Machine-learning estimates, not calculations

## Ru2B3(10-11) deposited on Nb2C(100)
surrogate r²SCAN+rVV10 results
work of separation: 4.07 J/m²

## PtSn2(110) deposited on LaLuO3(100)
surrogate r²SCAN+rVV10 results
remark: this method failed a lab check: work of separation
work of separation: 0.92 J/m²

## Nb3B4(001) deposited on LiO(0001)
surrogate r²SCAN+rVV10 results
remark: this method failed a lab check: work of separation
work of separation: 6.42 J/m²

## Nb(110) deposited on ZrRh3(110)
surrogate r²SCAN+rVV10 results
work of separation: 4.99 J/m²

## Ti3Ge(110) deposited on SiO2(001) [I-42d]
surrogate r²SCAN+rVV10 results
remark: this method failed a lab check: work of separation
work of separation: 2.72 J/m²

## Ti(10-10) deposited on CaTi2O4(021)
surrogate r²SCAN+rVV10 results
work of separation: 3.78 J/m²

## P6/mmm ScB2(11-20) on Cmcm YGe(001)
surrogate r²SCAN+rVV10 results
work of separation: 2.89 J/m²

## MnBi(10-10) deposited on NiAs(10-10)
surrogate r²SCAN+rVV10 results
work of separation: 1.25 J/m²

## P63/mmc Ti2GaC(0001) on P63/mcm Hf5Al3N(0001)
surrogate r²SCAN+rVV10 results
work of separation: 4.1 J/m²

## Fm-3m Au(110) on Pm-3m NiAl(111)
surrogate r²SCAN+rVV10 results
work of separation: 3.17 J/m²

## Co2MnSi(111) deposited on AlAsO4(0001)
surrogate r²SCAN+rVV10 results
remark: this method failed a lab check: work of separation
work of separation: 2.04 J/m²

## I4/mmm Ba2ZrS4(001) on Pnma YF3(010)
surrogate r²SCAN+rVV10 results
work of separation: 0.33 J/m²

## Hf(10-10) deposited on Hf2Ge(101)
surrogate r²SCAN+rVV10 results
work of separation: 3.53 J/m²

## Pm-3m HfRu(111) on P-3c1 Mg4Ta2O9(0001)
surrogate r²SCAN+rVV10 results
remark: this method failed a lab check: work of separation
work of separation: 1.55 J/m²

## Pnma BeAl2O4(100) on F-43m GaP(100)
surrogate r²SCAN+rVV10 results
work of separation: 1.87 J/m²

## Ni3C(10-14) deposited on ScTaO4(11-1)
surrogate r²SCAN+rVV10 results
remark: this method failed a lab check: work of separation
work of separation: 1.34 J/m²

## CdAs2O6(10-10) deposited on BaHI(001)
surrogate r²SCAN+rVV10 results
work of separation: 0.54 J/m²

## MgI2(01-11) deposited on ZnSb(010)
surrogate r²SCAN+rVV10 results
work of separation: 0.29 J/m²

## Pnma YScO3(110) on R-3m Bi2Te2S(0001)
surrogate r²SCAN+rVV10 results
work of separation: 0.36 J/m²

## CaGeN2(110) deposited on BaPdS2(010)
surrogate r²SCAN+rVV10 results
work of separation: 0.61 J/m²

## ScSi(010) deposited on PdGe(101)
surrogate r²SCAN+rVV10 results
work of separation: 2.35 J/m²

## HfSi2(021) deposited on AlP(110)
surrogate r²SCAN+rVV10 results
remark: this method failed a lab check: work of separation
work of separation: 1.19 J/m²

## NbSb2(10-1) deposited on Ru(10-10)
surrogate r²SCAN+rVV10 results
work of separation: 2.86 J/m²

## Pt(110) deposited on Ta(100)
surrogate r²SCAN+rVV10 results
work of separation: 6.36 J/m²